Machine-learning estimates, not calculations

surrogate r²SCAN+rVV10 predicts that a CuAu (001)/TaNi$_3$ (001) junction has a work of separation of 3.72 J m-2.
surrogate r²SCAN+rVV10 predicts that Pt$_3$Sn (111) on top of MoO$_2$ ($\bar{1}$01) (tugarinovite type) (remark: this method has passed no lab check, and failed one on pairs that react) has a work of separation of 1.21 J m-2.
surrogate r²SCAN+rVV10 predicts that a TiSi$_2$ (010) [Fddd]/CoGe (110) junction has a work of separation of 3.62 J m-2.
surrogate r²SCAN+rVV10 gives P42/mnm NiF2(110) on Pn-3m SiC2N4(110) a work of separation of 0.57 J m-2.
surrogate r²SCAN+rVV10 gives a LuVO$_4$ (100)/MgI$_2$ (0001) junction a work of separation of 0.26 J m-2.
surrogate r²SCAN+rVV10 gives a K$_3$P (10$\bar{1}$0)/VFeSb (110) junction a work of separation of 1.02 J m-2.
surrogate r²SCAN+rVV10 predicts that CuPd (110) on top of Li$_3$PO$_4$ (110) (lithiophosphate type) (remark: this method failed a lab check: a work of adhesion's change between two substrates) has a work of separation of 0.61 J m-2.
surrogate r²SCAN+rVV10 gives an IrO$_2$ (110)/RuAs$_2$ (101) junction (remark: this method failed a lab check: work of separation) a work of separation of 2.48 J m-2.
surrogate r²SCAN+rVV10 predicts that a MoB (001)/RbTbS$_2$ (10$\bar{1}$4) junction (remark: this method failed a lab check: work of separation) has a work of separation of 1.03 J m-2.
surrogate r²SCAN+rVV10 gives Ibam SiS2(100) on Cmc21 Mg2PN3(100) a work of separation of 0.33 J m-2.
surrogate r²SCAN+rVV10 gives an Au (110)/AgCuS (110) junction (remark: this method failed a lab check: work of separation) a work of separation of 1.5 J m-2.
surrogate r²SCAN+rVV10 gives a Gd$_2$BiO$_2$ (001)/MoSe$_2$ (0001) junction (remark: this method failed a lab check: work of separation) a work of separation of 1.82 J m-2.
surrogate r²SCAN+rVV10 predicts that a TmAu (100)/HfGe$_2$ (010) junction has a work of separation of 3.11 J m-2.
surrogate r²SCAN+rVV10 gives a Ta$_2$B (001)/YGe$_3$ (010) junction a work of separation of 4.34 J m-2.
surrogate r²SCAN+rVV10 gives CuPd(110) on Mo-ended Mo3Si(110) (A15 structure) (remark: this method has passed no lab check, and failed one on pairs that react) a work of separation of 4.14 J m-2.
surrogate r²SCAN+rVV10 predicts that an Ag$_2$F (10$\bar{1}$0)/cubic CuI (100) junction (remark: this method failed a lab check: work of separation) has a work of separation of 0.72 J m-2.
surrogate r²SCAN+rVV10 predicts that a NbB (001)/cubic PbTiO$_3$ (110) junction (remark: this method failed a lab check: work of separation) has a work of separation of 2.46 J m-2.
surrogate r²SCAN+rVV10 predicts that C2/m Hf2Te(001) on Fm-3m TiC(100) has a work of separation of 1.39 J m-2.
surrogate r²SCAN+rVV10 predicts that a Co$_2$Si (101)/NbIr (101) junction has a work of separation of 4.71 J m-2.
surrogate r²SCAN+rVV10 predicts that an Al (111)/Mn$_2$Au (001) junction has a work of separation of 3.08 J m-2.
surrogate r²SCAN+rVV10 predicts that a SmRh (100)/SrF$_2$ (111) junction (remark: this method failed a lab check: work of separation) has a work of separation of 0.84 J m-2.
surrogate r²SCAN+rVV10 predicts that a Rb$_2$PtS$_2$ (011)/tetragonal GeO$_2$ (110) junction has a work of separation of 0.75 J m-2.
surrogate r²SCAN+rVV10 gives a Tb (0001)/Ho$_2$O$_2$Se (01$\bar{1}$1) junction (remark: this method failed a lab check: work of separation) a work of separation of 2.17 J m-2.
surrogate r²SCAN+rVV10 gives a V (111)/BaNb$_7$O$_9$ (001) junction a work of separation of 2.62 J m-2.